crystal  symmetry  theory  shear elastic modulus [GPa]
AcYMn2O5  P4/mmm  ML-r²SCAN+U  66
Pt<sub>4</sub>TiGa<sub>2</sub>Ge<sub>3</sub>  P-4m2  ML-r2SCAN  34.7
Th<sub>7</sub>PdSe<sub>16</sub>  P1  ML-r²SCAN+rVV10  31.7
Hf<sub>4</sub>LuN<sub>5</sub>  R-3m  ML-r2SCAN  172